Machine-learning estimates for known or invented materials (not first-principles results).

Calculations on the (110) surface of CsBaCaH3S (P-1) with ML-r2SCAN+rVV10 yield an ionisation energy of 4.32 eV.